compound, symmetry, case, theory, remark, result
Nb2RuPt, "Cmmm, #65", -, ML-r2SCAN, -, predicted band gap 0.00 eV
(1 0 1)-oriented CuInTeS surface, "Cc, #9", from the bulk band edges, ML-r2SCAN+rVV10, -, ionization potential 5.01 eV
SrHgGaSe3, "Cm, #8", -, ML-r2SCAN+rVV10, -, mean lattice thermal conductivity with one isotope of each element at 300 K by the Boltzmann equation in r2SCAN 0.61 W/(m K)
"Cd0.5625Zn0.4375Se–GaSb heterointerface, (001) orientation, at the in-plane lattice constant of In0.125Al0.875Sb", -, -, ML-HSE06+SOC, this method failed a lab check, electron barrier from the first layer into the second 0.39 eV
ordered Mg0.5Hg0.5, "Pm-3m, #221", -, ML-r2SCAN, -, resistivity at 300 K 6.7 μΩ cm
MgNi2Sb, Cmcm, -, ML-r2SCAN, -, plasma frequency 4.65 eV
In3PdAl3Si2, "P-62m, #189", -, ML-r2SCAN, -, formation energy -0.05 eV per atom
amorphous Cu59Bi37Nb4 oxide, -, -, ML-r2SCAN+rVV10, a learned potential made the glass, density 7.12 g/cm³
Co8Al2Si, "C2/m, #12", "Al and Co on each other's sites, charge: 0", ML-r2SCAN, -, energy to exchange two nearby atoms 0.03 eV
"amorphous silicon tellurium oxynitride (Te/(Si+Te) = 0.08, N/(N+O) = 0.35)", -, -, ML-r2SCAN with HSE06's shift, a learned potential made the glass; this method failed a lab check, predicted Tauc gap 4.28 eV
(0 0 1)-oriented Er2W3In5 surface, "Cmc21, #36", -, ML-r2SCAN, -, surface energy 1.17 J/m²
β-Ga2O3 (010)–Sc interface, -, -, ML-r2SCAN with HSE06 band edges, this method failed a lab check, electron barrier 0.10 eV